| Compound | Space group | Case | Functional | Remark | Charge-state transition level (+/0) referenced to the VBM [eV] |
|---|---|---|---|---|---|
| Ba$_2$Ge | Pnma | substitutional La on the Ba site (La$_\text{Ba}$) | ML-HSE | further charges may be stable | 0.31 |